Estimates from a network trained on simulations for possibly hypothetical materials (not first-principles results):

[ML-r2SCAN+rVV10 shifted to the HSE06 gap] Br12K4PbSn (No. 121): refractive index at long wavelengths = 2.03
[ML-DFT (r2SCAN)] Gd16In4OSb4 (No. 216): log moment slope with log volume = 0.10
[ML-DFT (r2SCAN)] NO2Ti6 (No. 58): interband ε2 (0.75 eV) = 33.4
[ML-DFT (r2SCAN)] AgHg2Mn3Rh2 (No. 25): density = 11.1 g/cm³
[ML-DFT (r2SCAN)] HfZr2Ni4Bi2Sb2 (I-42m): hydrostatic bulk modulus = 112 GPa
[ML-DFT (r2SCAN)] GeNaO5Ta (No. 14): electron polaron binding = 219 meV
[ML-DFT (r2SCAN)] CInMgNb2 (No. 123): longitudinal sound speed = 6.18 km/s
[ML-DFT (r2SCAN)] C16H15FP2Pd (No. 15): r2SCAN gap without the coupling = 2.75 eV
[ML-HSE06 with spin–orbit coupling] Al0.6875Ga0.3125P/In0.25Al0.75P on GaAs0.4375Sb0.5625(110): predicted first layer's gap = 1.20 eV
[ML-DFT (r2SCAN)] LiRa3IrO6 (C2/c): predicted least direct gap slope with log volume = 0.50 eV
[ML-r2SCAN shifted to the HSE06 gap] CoO3Y (No. 2): predicted onset above band gap = 0.106 eV
[ML-DFT (r2SCAN)] N12NaSc3Th2W3 (No. 9), at 300 K: four phonon percent of heat carrying phonons scattering = 5.19